# Predictions of a model fitted to DFT for materials that may not exist

## ScCd3 (space group P2/m, no. 10)
ML-DFT (r2SCAN) results
atomic volume: 21 Å³/atom